Estimates, from a fitted model

ML-estimated energy gap [eV]
BiI₀.₂₇Br₀.₇₃O: 2.00
Ge₀.₅₃Sn₀.₄₇S: 1.37
CdInSbTe₀.₉₆Se₀.₀₄: 0.65
Zn0.3Mn0.7Te: 2.06
Sb₁.₈₂Bi₀.₁₈O₃ (R3̄m): 3.03
Sc0.8S0.2NiSb: 0.35
Si0.9Al0.1: 0.83
ErAgS₂: 2.50